Approximate values from a learned model (not simulated directly).

[ML-r2SCAN+rVV10] C2H4N12 [P21/c]: bulk modulus B0 = 15.9 GPa
[ML-r2SCAN+rVV10] Pm-3m YPd3(111) on R-3m RbPrSe2(0001) (remark: this method failed a lab check): ideal work of separation (W_sep) = 0.38 J m⁻²
[ML-r2SCAN with HSE06's shift] a-SnO2–Al2O3–SiO2 (66.3 mol% SnO2, 20.5 mol% Al2O3, 13.3 mol% SiO2) (remark: a learned potential made the glass; this method failed a lab check): predicted Tauc band gap = 3.06 eV
[ML-HSE06] Ti3GeO8 [C222], Cl at the O position (remark: further charges may be stable): (0/1+) donor level above the valence band = 3.79 eV
[ML-r2SCAN+rVV10] NaLuTe2 [Cc]: electron effective mass m* = 0.47 m₀
[ML-r²SCAN] Ag3Bi2 [I41/amd]: modulus of rigidity (G) = 14.5 GPa
[ML-r²SCAN] amorphous Sb oxynitride with 5% N (remark: a learned potential made the glass): predicted electronic band gap taking tail states into account = 2.14 eV
[an ML model of a learned potential] a-SrO–Sc2O3–La2O3 (63 mol% SrO, 25.3 mol% Sc2O3, 11.6 mol% La2O3): dens. = 4.43 g/cm³
[ML-r²SCAN] Sr in Pd at 600 K: ΔG_seg (bulk → GB) = -1.07 eV
[an ML model of the study of adsorption in HSE06 (starting from r2SCAN+rVV10's structures)] Mg2Mn5Sn(201) surface [Pbam]: HSE06 adsorption energy of S = -2.48 eV
[ML-r2SCAN with HSE06 band edges] Ta2Ni3S8 [Pbam], Co at the Ni position, in the growth that favours it most (remark: further charges may be stable): formation energy with the Fermi level at midgap = 0.38 eV
[ML-r2SCAN+rVV10] a-Ge17As26Sb15Te42 (at.%) (remark: a learned potential made the glass): ΔE_form = 0.07 eV per atom